Ti3Rh2Pt in Cmmm by ML-r²SCAN → imaginary part of the dielectric constant due to interband transitions at 5 eV 12
ZnRu4Pt3 in P4/mmm by ML-r²SCAN → imaginary part of the dielectric constant due to interband transitions at 5 eV 5.7
Hf4Co4Se3 in Immm by ML-r²SCAN → imaginary part of the dielectric constant due to interband transitions at 5 eV 10
CaCr4S8 in R-3m by ML-r²SCAN → imaginary part of the dielectric constant due to interband transitions at 5 eV 7.3
Zr2Nb7Co14Si3B14 in P3m1 by ML-r²SCAN → imaginary part of the dielectric constant due to interband transitions at 5 eV 11
Mg3Pd4Ca2As2 in P-3m1 by ML-r²SCAN → imaginary part of the dielectric constant due to interband transitions at 5 eV 5.6
Mg6Ge10Pt2Rh3Au4 in C2/m by ML-r²SCAN → imaginary part of the dielectric constant due to interband transitions at 5 eV 7.8
Sc2CoSi2 in P4/mbm by ML-r²SCAN → imaginary part of the dielectric constant due to interband transitions at 5 eV 9
Y3GaPt2Sn3 in P-62m by ML-r²SCAN → imaginary part of the dielectric constant due to interband transitions at 5 eV 8.4
Ba3Al2Ge4 in C2/m by ML-r²SCAN → imaginary part of the dielectric constant due to interband transitions at 5 eV 7.1
Pt3Cu2 in P3m1 by ML-r²SCAN → imaginary part of the dielectric constant due to interband transitions at 5 eV 5.1
Hf2RuRh in P4/mmm by ML-r²SCAN → imaginary part of the dielectric constant due to interband transitions at 5 eV 14
Ni5Zn3B2 in P42/mnm by ML-r²SCAN → imaginary part of the dielectric constant due to interband transitions at 5 eV 9
Zn4CO in R3m by ML-r²SCAN → imaginary part of the dielectric constant due to interband transitions at 5 eV 6.0
SrCa4Y5InPt7 in P4/mmm by ML-r²SCAN → imaginary part of the dielectric constant due to interband transitions at 5 eV 7.9
Hf2Sn9Ag in P4/mmm by ML-r²SCAN → imaginary part of the dielectric constant due to interband transitions at 5 eV 5.6